ML estimates for materials that may not exist

We ran ML-r2SCAN+rVV10 on B6Ge2O12Sn in C2221 and found that its maximum phonon gap is 140 1/cm.

We ran ML-r2SCAN meta-GGA on Ga4HgSe8Zn in C2 and found that its maximum phonon gap is 11 1/cm.

When Ca2OSe in Pnma is calculated with ML-r2SCAN meta-GGA, the maximum phonon gap is 17 1/cm.

When Br6CaPu in R-3 is calculated with ML-r2SCAN+U+rVV10, the maximum phonon gap is 30 1/cm.

When AsNaNiSe4 in R-3 is calculated with ML-r2SCAN+U, the maximum phonon gap is 26 1/cm.

We ran ML-r2SCAN+U on NiO8Rh3Sb in R-3m and found that its maximum phonon gap is 22 1/cm.

When CaCu2F6 in I4/mmm is calculated with ML-r2SCAN meta-GGA, the maximum phonon gap is 1 1/cm.

When GaPSe4 in P21/c is calculated with ML-r2SCAN+rVV10, the maximum phonon gap is 88 1/cm.